Estimates, from a fitted model

For each compound: ML-estimated T_m [K]; ML-estimated thermal conductivity λ [W/(m K)]; ML-estimated formation energy [eV/atom]; ML-estimated Debye temperature Θ_D [K]; ML-estimated shear modulus G [GPa]
PtBr₂ 680 3.78 -0.32 123 8.7
Nb3Sb2 1900 5.6 -0.36 267 55
Ti2Mn 1600 21.1 -0.13 427 54
GdBi3 1100 14.8 -0.55 131 16.8
Ta₈Nb₂Al₃Fe₃ 1900 8.1 -0.20 337 92
Ga₂Cl₄O 520 1.37 -1.6 182 8.3
Cs3BSe3 810 0.58 -1.1 112 5.5
Mn0.71Fe0.29 (P63/mmc) 1400 9.3 -0.04 430 77